Machine-learning estimates, not calculations

molybdenite (MoS2) in P63/mmc, nearest-neighbor pair of interstitial Li and Mg in place of one Mo atom by ML-estimated HSE06 -> pair binding energy for a Fermi level at the conduction band's bottom 1.4 eV
crystalline InGaZnO4, with Ga and Zn ordered in rows, nearest-neighbor pair of the Ga vacancy and substitutional Hf on the Ga sublattice by ML-HSE06 -> complex binding energy for total charge -1 1.33 eV
rutile GeO2, F_O substitutional defect adjacent to one Cu atom in place of a host Ge atom by ML-HSE06 (remark: shallow levels aren't counted) -> 0/-1 level relative to the VBM 1.09 eV
monoclinic ZrO2, +1 state of N atom at an interstitial site by ML-estimated HSE06 -> migration barrier 2.68 eV
diamond cubic Si in Fd-3m, Ba occupying one Si site in the first coordination shell of a single Ag atom replacing Si by estimated HSE06 (remark: shallow levels aren't counted) -> 0/-1 thermodynamic level (from VBM) 0.78 eV
hexagonal La2O3, phosphorus substituting for oxygen next to a V_O vacancy by surrogate HSE06 -> fixed-charge binding energy (q = +8) -0.88 eV
beta-Ga2O3 in C2/m, nearest-neighbour configuration of one Re atom in place of a host Ga atom and Ge on the Ga sublattice by ML-predicted HSE06 -> energy gain upon Ge_Ga(+1) + Re_Ga(0) → Ge_Ga–Re_Ga(+1) 0 eV
CaF2 in Fm-3m, 0 state of Mo_Ca bound to a nearest-neighbour Ca vacancy, fluorite-type by surrogate r2SCAN -> migration barrier 2.78 eV
w-AlN, complex of substitutional lanthanum on the aluminum sublattice and magnesium at an aluminum site by ML-estimated HSE06 -> equilibrium binding energy at the valence band's top 0.43 eV
ZnSe in F-43m, Sn migration by the interstitial mechanism, zinc-blende, charge +2 by surrogate HSE06 -> long-range migration barrier 1.04 eV
zinc-blende SiGe in F-43m, nearest-neighbor pair of a Pd_Ge substitution and a Be atom occupying a Ge site, an ordered alloy by ML-predicted HSE06 (remark: shallow levels aren't counted) -> transition level below conduction band (-1/-2) 0.53 eV
ZnS in F-43m, 0 state of vacancy-assisted Sn on Zn sites (with V_Zn), zinc-blende by ML-estimated HSE06 -> hopping barrier for long-range diffusion 1.68 eV
wurtzite BeO, B on Be's site next to B on Be's site by ML-HSE06 -> binding energy (positive if they attract) (B_Be(-3) + B_Be(-1) → B_Be–B_Be(-4)) 0.72 eV
α-Al2O3, Ca_Al-Re_Al complex by estimated HSE06 -> fixed-charge binding energy (q = -1) 0.2 eV
Si2N2O in Cmc21, V_O defect adjacent to the Be-on-Si substitution by surrogate HSE06 (remark: shallow levels aren't counted) -> charge transition level (+1/0) below the conduction band minimum 5.92 eV
4H-SiC in P63mc, vanadium (V, which isn't a vacancy) on Si's site next to interstitial vanadium (V, which isn't a vacancy) by ML-HSE06 -> binding energy (positive if they attract) (Fermi level at mid-gap) 1.56 eV
diamond-cubic Ge in Fd-3m, P substituting for Ge and a single Cl interstitial on neighbouring sites by surrogate HSE06 -> binding energy (Fermi level at mid-gap) 0.05 eV
diamond, B_C-Ni_C complex by ML-predicted HSE06 -> reaction energy gain for B_C(-1) + Ni_C(+1) + h⁺ → B_C–Ni_C(+1) 2.51 eV
rhombohedral LaAlO3, Cd_La-Li_i pair by surrogate HSE06 (remark: shallow levels aren't counted) -> +1/0 charge-state transition energy above the VBM 0.42 eV
wurtzite ZnO, nearest-neighbor pair of a F_i interstitial and Fe in place of one Zn atom by ML-estimated HSE06 -> energy lowering upon pairing, Fe_Zn(+1) + F_i(-1) → Fe_Zn–F_i(0) 0.79 eV
α-quartz SiO2, complex of an extra, interstitial hydrogen atom and a potassium atom at an interstitial site by surrogate HSE06 (remark: shallow levels aren't counted) -> transition level above valence band (+2/0) 3.71 eV
Hf0.5Zr0.5O2 in hafnia's polar orthorhombic form, with Hf and Zr in alternate (001) planes, substitutional S on the O sublattice next to an O_i interstitial by estimated HSE06 -> binding energy (positive if they attract) (Fermi level at the host's own trapped hole's level) 1.24 eV
bulk hexagonal BN, Ni_i defect and the N vacancy on neighbouring sites by ML-HSE06 -> reaction energy gain for v_N(+1) + Ni_i(0) → v_N–Ni_i(+1) 2.26 eV
β-Si3N4, complex of a P atom occupying a Si site and Sn on the Si site by ML-HSE06 -> binding energy (positive if they attract) (between neutral defects) 0.45 eV